Estimates, from a fitted model

Each compound, then its ML-estimated temperature of fusion [kelvins]
Y5Ho3O12, 2567
Rb2ZnB9N7, 1341
Cd3N4, 923
AgDy(PSe3)2, 1080
Mg4AlHg12BiTe19, 903
ZrAg3, 1377
Rb4Si23 [Pm-3n], 1225
MgCdGeS4, 1222